Estimates, from a fitted model

For each compound: ML-estimated forbidden gap [electron volts]; ML-estimated volume per atom [Å³ per atom]; ML-estimated formation enthalpy per atom [eV/atom]; ML-estimated Debye temperature [kelvin]; ML-estimated melting temperature T_m [kelvin]
C4H6O4Tc, 3.30, 10.27, -0.53, 270, 455
ScZn2InTe5, 1.29, 30.1, -0.73, 190, 1199
Hf2SeN2, 2.67, 14.96, -1.89, 380, 2559
Li0.99Rb0.01H2N, 4.56, 8.30, -0.47, 530, 623
Al0.88B0.12N, 5.83, 10.10, -1.55, 940, 2173
MgNi2S6Mo [P21/c, monoclinic], 0.82, 18.20, -0.75, 310, 1199
Sr1.8Ba0.2Nb2O7 [Cmc21, orthorhombic], 3.90, 13.81, -3.18, 420, 1731
MnCe2S4, 1.74, 23.0, -2.05, 280, 1830
Be0.2Zn0.8S, 4.02, 18.58, -1.08, 380, 1737
RbCoPdF5, 2.56, 15.24, -2.21, 280, 1026
Co(SiSb)3, 0.67, 20.9, -0.11, 360, 994
CaSe2, 1.96, 25.4, -1.49, 270, 1358
CdAs4, 0.71, 24.0, -0.04, 220, 878
NaBSe2, 2.78, 23.3, -0.63, 190, 766
CaNI, 3.00, 25.8, -1.15, 200, 961
Cr1.97Ce0.03BeTe4, 0.43, 24.2, -0.44, 230, 1308
Sc0.75In0.25F3, 8.31, 15.65, -3.88, 420, 1520
Na6Zn0.6Cd0.4Se4, 2.75, 25.3, -1.16, 240, 1150
LiBr3, 2.15, 27.5, -0.93, 150, 398
Cu7PSe5I, 1.52, 19.82, -0.22, 210, 1103
BaSiAg2S4, 2.40, 22.8, -1.06, 220, 1276
RbZn2LuI2O3, 4.70, 24.7, -2.11, 180, 1339
Hg0.98Cu0.02O, 2.17, 15.99, -0.47, 140, 855
AgZnBO3 [P-1, triclinic], 2.46, 11.72, -1.74, 320, 1227
Tl2Pb(PO4)2, 3.71, 15.22, -1.93, 230, 1089
As2Se0.15Te2.85, 0.68, 28.2, -0.06, 180, 657
RbYCdS3, 3.24, 26.6, -1.68, 230, 1428
Sn3Sb2Se6, 0.66, 27.3, -0.37, 190, 886
Te0.8WSe1.2, 1.23, 22.4, -0.41, 190, 1532
Zr0.26Ti0.74SnSe3, 0.69, 24.4, -0.94, 200, 1121
K2Pt(IO3)6, 2.41, 15.58, -0.62, 220, 724
Rb0.6Na0.4I, 5.39, 42.7, -1.61, 120, 784